| crystal | symmetry | method | remark | result |
|---|---|---|---|---|
| trigonal MgI<sub>2</sub>(0001)/orthorhombic Na<sub>3</sub>AgO<sub>2</sub>(011) stack | - | ML-r2SCAN+rVV10 | this method failed a lab check | work of separation W<sub>sep</sub> 0.22 J m⁻² |
| Sc<sub>5</sub>MoN<sub>6</sub> | C2/m | ML-r²SCAN | - | shear elastic modulus 175 GPa |
| Hf<sub>3</sub>NiCu<sub>2</sub>Al<sub>3</sub> | P-6 | ML-r²SCAN | - | ΔE<sub>f</sub> -0.52 eV per atom |
| Nb3Ir4Ga | P4/mmm | ML-r²SCAN | - | plasma frequency ω<sub>p</sub> 6.55 eV |